Estimates for ideal, clean interfaces

crystal; functional; remark; work of separation [J/m²]
cubic YPd3(111) on top of tetragonal Bi2O2Se(112); surrogate r²SCAN+rVV10; this method failed a lab check: work of separation; 1.78